Machine-learning estimates, not calculations

crystal & theory & remark & work of separation W$_{sep}$ [J m-2] \\
\hline
P4/mmm NbRu(101)/I4/mcm Zr$_{2}$Ni(211) & ML-r2SCAN+rVV10 & - & 4.3 \\
P6$_{3}$/mmc Nb$_{2}$GaC(0001)/P4/mbm Mo$_{3}$B$_{2}$(100) & ML-r2SCAN+rVV10 & - & 5.4 \\
P2$_{1}$/m Ta$_{2}$Se$_{3}$(10$\bar{1}$)/Cmc2$_{1}$ Sr$_{2}$Nb$_{2}$O$_{7}$(010) & ML-r2SCAN+rVV10 & this method failed a lab check: work of separation & 0.3 \\
interface between Au(001) and BaO-terminated cubic perovskite-type BaTiO$_{3}$(001) & ML-r2SCAN+rVV10 & this method failed a lab check: a work of adhesion's change between two substrates & 0.8 \\